Machine-learning estimates, not calculations

Within surrogate r²SCAN+rVV10, Pm-3m CoAl(110) on F-43m GaAs(111)B (remark: this method failed a lab check: work of separation) is found to have a separation work of 2 J/m².
HfO2(111) [Fm-3m] with a Nb3Pt(111) [Pm-3n] overlayer was studied in surrogate r²SCAN+rVV10 (remark: this method failed a lab check: work of separation), where its separation work equals 2.03 J/m².
Fm-3m Co2FeSi(111) on R-3m Bi2Se3(0001) was studied in surrogate r²SCAN+rVV10 (remark: this method failed a lab check: work of separation), where its separation work equals 1.52 J/m².
Within surrogate r²SCAN+rVV10, Ru(10-10) [P6_3/mmc] with an IrSi(010) [Pnma] overlayer is found to have a separation work of 4.53 J/m².
Within surrogate r²SCAN+rVV10, InSe(0001) [P6_3/mmc] with an InGaO3(0001) [P6_3/mmc] overlayer is found to have a separation work of 0.26 J/m².
Within surrogate r²SCAN+rVV10, Ge2Sb2Te5(0001) [P-3m1] with a Cu(111) [Fm-3m] overlayer (remark: this method failed a lab check: work of separation) is found to have a separation work of 1.07 J/m².
ScTaO4(110) [P2/c] with a MgPd(100) [Pm-3m] overlayer was studied in surrogate r²SCAN+rVV10 (remark: this method failed a lab check: work of separation), where its separation work equals 1.05 J/m².
Within surrogate r²SCAN+rVV10, Tl(10-10) [P6_3/mmc] with a Cu(111) [Fm-3m] overlayer is found to have a separation work of 1.74 J/m².
CsF(100) [Fm-3m] with a Ta2B(211) [I4/mcm] overlayer was studied in surrogate r²SCAN+rVV10 (remark: this method failed a lab check: work of separation), where its separation work equals 0.81 J/m².
Within surrogate r²SCAN+rVV10, Sb2S3(100) [Pnma] with a LaCd(110) [Pm-3m] overlayer (remark: this method failed a lab check: work of separation) is found to have a separation work of 1.62 J/m².
PdTe(10-10) [P6_3/mmc] with a Cr(111) [Im-3m] overlayer was studied in surrogate r²SCAN+rVV10, where its separation work equals 2.84 J/m².
Within surrogate r²SCAN+rVV10, P63/mmc TaS2(0001) on P4/mbm V3B2(201) is found to have a separation work of 2.19 J/m².
Within surrogate r²SCAN+rVV10, Fm-3m Ca(111) on R-3 YI3(0001) (remark: this method failed a lab check: work of separation) is found to have a separation work of 0.3 J/m².
Within surrogate r²SCAN+rVV10, KH(110) [Fm-3m] with a SiTe2(10-10) [P-3m1] overlayer (remark: this method failed a lab check: work of separation) is found to have a separation work of 0.25 J/m².
Within surrogate r²SCAN+rVV10, AgCoO2(0001) [P6_3/mmc] with an Al(111) [Fm-3m] overlayer (remark: this method failed a lab check: work of separation) is found to have a separation work of 2.29 J/m².
Fm-3m Ni(110) on I222 Ag2BaSnS4(001) was studied in surrogate r²SCAN+rVV10 (remark: this method failed a lab check: work of separation), where its separation work equals 2.42 J/m².
Within surrogate r²SCAN+rVV10, HfTe2(0001) [P-3m1] with a CoAl(110) [Pm-3m] overlayer is found to have a separation work of 0.82 J/m².
GdTaO4(11-1) [P2/c] with a NbAs(001) [I4_1md] overlayer was studied in surrogate r²SCAN+rVV10 (remark: this method failed a lab check: work of separation), where its separation work equals 2.25 J/m².
NaH(100) [Fm-3m] with a FeNi(100) [P4/mmm] overlayer was studied in surrogate r²SCAN+rVV10 (remark: this method failed a lab check: work of separation), where its separation work equals 1.22 J/m².
GaPO4(0001) [P3_121] with a ScNi2(111) [Fd-3m] overlayer was studied in surrogate r²SCAN+rVV10 (remark: this method failed a lab check: work of separation), where its separation work equals 3.75 J/m².
Within surrogate r²SCAN+rVV10, Ba2ZrO4(001) [I4/mmm] with a SiSe2(010) [Ibam] overlayer is found to have a separation work of 0.26 J/m².
Within surrogate r²SCAN+rVV10, P21/m PbTi3O7(100) on I4/mmm Bi2O2Te(112) is found to have a separation work of 0.53 J/m².
Within surrogate r²SCAN+rVV10, Pm-3m RbGeI3(100) on Pa-3 PtP2(100) is found to have a separation work of 0.51 J/m².
Within surrogate r²SCAN+rVV10, MoTe2(0001) [P6_3/mmc] with an YPO4(100) [I4_1/amd] overlayer is found to have a separation work of 0.36 J/m².